These calculated values have been blurred a little, so none is exact

Crystal, Case, Functional, Remark, Transition level above valence band (+2/0) [eV]
ferroelectric orthorhombic HfO2, Ti-vacancy pair (Ti_Hf–V_Hf), approximate hybrid DFT (HSE06), Ti_Hf–v_Hf(+2) can rearrange into a lower defect; the host may rearrange around Ti_Hf–v_Hf(+2); the host may rearrange around Ti_Hf–v_Hf(0); Ti_Hf–v_Hf can rearrange into a lower defect, 1.02